Approximate values from a learned model for possibly hypothetical materials (not simulated directly):

With ML-DFT-r2SCAN, we obtain for Rh2(TeO3)3 [P63/m] a 12 component of the elastic stiffness tensor in Voigt notation of 22 GPa.